Properties predicted by machine learning for possibly hypothetical materials (not calculations).

[ML-DFT-HSE06] Pd5SnSb2 in I4/mmm: predicted band-gap energy = 0.00 eV
[ML-DFT-r2SCAN] intermetallic MoIr2Pt6 in P-31m, trigonal: formation energy per atom = -0.10 eV/atom
[ML-HSE06 + SOC] In0.4375Ga0.5625As/In0.5Ga0.5As0.875Sb0.125 on InP(001) (remark: this method failed a lab check): conduction band lineup (second layer measured from the first layer) = 0.00 eV
[ML-r²SCAN+rVV10] Y6MgTe8 (yttrium magnesium telluride) in Fm-3m, cubic: free-carrier plasma frequency = 3.72 eV
[ML-r²SCAN+rVV10 with HSE06 band edges] CoAl(110) in contact with La2SiO5(−101) (X1 oxyorthosilicate structure): E_c − E_F at the interface = 2.70 eV
[ML-r²SCAN+rVV10 with HSE06 band edges] Li2Ga2Te2SeS in P1, triclinic, V(Se) center (remark: further charges may be stable): trap level E_t − E_v (0/-) = 2.09 eV
[ML-r²SCAN+rVV10] amorphous Al39Te31Ba22Y8 oxide (remark: a learned potential made the glass): material density = 4.63 g/cm³
[ML-r²SCAN+rVV10 with HSE06 band edges] cubic Na2Te(110) on an orthorhombic Sb2Se3(101) substrate: valence band lineup (film measured from the substrate) = -0.07 eV